Within ML-r²SCAN+rVV10, the triclinic Sr2WO4S (001) surface (P-1, #2) is found to have a valence band maximum below the vacuum level of 5.7 eV. Within ML-r²SCAN+D4, a (001)-oriented surface of orthorhombic SeO2 (selenium(IV) oxide) (Pnma, #62) is found to have a valence band maximum below the vacuum level of 8.1 eV. The (10-14) surface of Ba3CaRu2O9 (P-3m1) was studied in ML-r²SCAN, where its valence band maximum below the vacuum level equals 4.3 eV. Within ML-r²SCAN, the orthorhombic CaLa2O4 (001) surface (Cmce, #64) is found to have a valence band maximum below the vacuum level of 5.2 eV. the tetragonal Y2NbO5 (112) surface (P42cm, #101) was studied in ML-r²SCAN+rVV10, where its valence band maximum below the vacuum level equals 3.6 eV. the rhombohedral TlAcO2 (0001) surface (R-3m, #166) was studied in ML-r²SCAN, where its valence band maximum below the vacuum level equals 5.0 eV. The (010) surface of Ca3GaN3 (C2/m) was studied in ML-r²SCAN, where its valence band maximum below the vacuum level equals 3.2 eV. The (110) surface of GaSI (Pca21) was studied in ML-r²SCAN+rVV10, where its valence band maximum below the vacuum level equals 6.3 eV. Within ML-r²SCAN, the orthorhombic GaSF (100) surface (Pnma, #62) is found to have a valence band maximum below the vacuum level of 7.6 eV. The (2-1-13) surface of Sr3Si6O12P2 (R-3) was studied in ML-r²SCAN, where its valence band maximum below the vacuum level equals 5.4 eV. the orthorhombic MnGaF5 (201) surface (Pnma, #62) was studied in ML-r²SCAN+U, where its valence band maximum below the vacuum level equals 7.1 eV. Within ML-r²SCAN, the (010) surface of MgNiS2 (Pmc21) is found to have a valence band maximum below the vacuum level of 5.7 eV.